Estimates from a network trained on simulations for known or invented materials (not first-principles results).

[ML-r²SCAN+rVV10 with HSE06 band edges] osmium (10-10) contact to single-layer gallium telluride (remark: this method failed a lab check): barrier height Φ_Bn = 0.85 eV
[ML-r²SCAN+rVV10 with HSE06 band edges] gallium (010) contact to single-layer bismuth oxyiodide (remark: this method failed a lab check): barrier height Φ_Bn = -0.36 eV
[ML-r²SCAN+rVV10 with HSE06 band edges] cadmium (0001) contact to single-layer bismuth oxybromide (remark: this method failed a lab check): barrier height Φ_Bn = -0.45 eV
[ML-r²SCAN+rVV10 with HSE06 band edges] iridium (111) contact to single-layer hafnium diselenide (remark: this method failed a lab check): barrier height Φ_Bn = 0.43 eV
[ML-r²SCAN+rVV10 with HSE06 band edges] tungsten (111) contact to single-layer arsenene (remark: this method failed a lab check): barrier height Φ_Bn = 1.19 eV
[ML-r²SCAN+rVV10 with HSE06 band edges] vanadium nitride (100) contact to single-layer gallium telluride (remark: this method failed a lab check): barrier height Φ_Bn = 0.41 eV
[ML-r²SCAN+rVV10 with HSE06 band edges] monolayer GaS on AuIn2(111) (remark: this method failed a lab check): barrier height Φ_Bn = 0.60 eV
[ML-r²SCAN+rVV10 with HSE06 band edges] tin (101) contact to single-layer α-In2Se3 (tetrahedral indium down) (remark: this method failed a lab check): barrier height Φ_Bn = 0.32 eV
[ML-r²SCAN+rVV10 with HSE06 band edges] monolayer MoSe2 on Ca2N (remark: this method failed a lab check): barrier height Φ_Bn = 0.53 eV
[ML-r²SCAN+rVV10 with HSE06 band edges] yttrium (0001) contact to single-layer molybdenum disulfide (remark: this method failed a lab check): barrier height Φ_Bn = 0.53 eV
[ML-r²SCAN+rVV10 with HSE06 band edges] monolayer WSi2N4 on WSi2(110) (remark: this method failed a lab check): barrier height Φ_Bn = 0.98 eV
[ML-r²SCAN+rVV10 with HSE06 band edges] Nb2CS2 contact to single-layer h-BN (remark: this method failed a lab check): barrier height Φ_Bn = 3.98 eV
[ML-r²SCAN+rVV10 with HSE06 band edges] monolayer SnO on ZrSiTe (remark: this method failed a lab check): barrier height Φ_Bn = 2.22 eV
[ML-r²SCAN+rVV10 with HSE06 band edges] silver (111) contact to single-layer antimonene (remark: this method failed a lab check): barrier height Φ_Bn = 0.59 eV
[ML-r²SCAN+rVV10 with HSE06 band edges] bismuth (01-12) contact to single-layer germanium monosulfide (remark: this method failed a lab check): barrier height Φ_Bn = 1.10 eV
[ML-r²SCAN+rVV10 with HSE06 band edges] cobalt (0001) contact to single-layer tin diselenide (remark: this method failed a lab check): barrier height Φ_Bn = 0.12 eV